All values below are estimates from a machine-learned model of what the named method would give, not calculations or measurements. Some random noise has been added.

Within ML-estimated r²SCAN, the segregation energy (best interface site versus semiconductor bulk, negative values favour pile-up) for zinc on the Si sublattice at the boundary between Si(111) and a film of Bi (remark: an idealized interface) comes to -1.33 eV.
Note on a Li(Ge)-C(Ge) pair in diamond-cubic germanium: pair binding energy (neutral pair from neutral constituents, positive = bound) with ML-estimated HSE06 is 0.77 eV.
Evaluating the interstitial trapping energy (energy before capture minus energy after, neutral charge states throughout) for oxygen at an interstitial site bound to a complex of one vacancy and four N on adjoining lattice sites in diamond-cubic Ge (Fd-3m) with ML-estimated HSE06 gives 1.54 eV.
For the binding energy (positive if they attract) (between neutral defects) for interstitial Au next to interstitial Au in wurtzite GaN (P63mc), the ML-estimated HSE06 value is 1.03 eV.
The ML-estimated HSE06 functional places the binding energy (positive if bound) for neutral pair from neutral constituents for a pair made of a Mo substitutional and the F interstitial (Mo_Ge–F_i) in Ge at 1.64 eV.
In the case of the Ge_Si-Mn_i associate in diamond cubic silicon (Fd-3m), the complex binding energy (> 0 is attractive) for neutral pair from neutral constituents from ML-estimated HSE06 is 0.6 eV.
Going by ML-estimated HSE06, the binding energy Eb for neutral pair from neutral constituents (> 0 is attractive) for a nearest-neighbor Te(O)–Co(i) pair in cuprite (Cu2O) should be about 0.5 eV.
